1. TlAsO3 (space group R-3, No. 148): ML-r2SCAN and r2SCAN+rVV10 highest infrared-active longitudinal optical mode frequency 744 cm^-1
2. TiNb2O5 (space group P-4, No. 81): ML-r2SCAN+U and HSE06 highest infrared-active longitudinal optical mode frequency 754 cm^-1
3. MgHg2BeTe4 (space group I-42m, No. 121): ML-r2SCAN+rVV10 and r2SCAN highest infrared-active longitudinal optical mode frequency 421 cm^-1
4. BaCa3TeMoO9 (space group Pmmn): ML-r2SCAN+U and HSE06 highest infrared-active longitudinal optical mode frequency 859 cm^-1
5. H22C9N9 (space group P-1, No. 2): ML-r2SCAN meta-GGA highest infrared-active longitudinal optical mode frequency 3421 cm^-1
6. RbNdS2 (space group R-3m, No. 166): ML-r2SCAN+rVV10 and r2SCAN highest infrared-active longitudinal optical mode frequency 286 cm^-1
7. YLaV2O8 (space group I-4m2): ML-r2SCAN meta-GGA highest infrared-active longitudinal optical mode frequency 956 cm^-1
8. MgSb2S4 (space group C2/m): ML-r2SCAN and r2SCAN+rVV10 highest infrared-active longitudinal optical mode frequency 365 cm^-1
9. Cs4Rb2Ni9S12 (space group Fmmm): ML-r2SCAN meta-GGA highest infrared-active longitudinal optical mode frequency 380 cm^-1
10. MoO(P2O7) (space group P21/c, No. 14): ML-r2SCAN meta-GGA highest infrared-active longitudinal optical mode frequency 1342 cm^-1
11. K2NaGaP2 (space group Cc, No. 9): ML-r2SCAN+rVV10 and r2SCAN highest infrared-active longitudinal optical mode frequency 336 cm^-1
12. BF5 (space group C2/c, No. 15): ML-r2SCAN+rVV10 and r2SCAN highest infrared-active longitudinal optical mode frequency 1332 cm^-1